# Surrogate-model predictions for materials that may not exist (not calculations)

Compound  Space group  Case  Functional  Heat of solution with respect to the pure elemental solute [eV]
In  #139  Zr at infinite dilution  ML-DFT (r2SCAN)  -0.5
Au  Fm-3m  dilute Mo solute  ML-DFT (r2SCAN)  1.4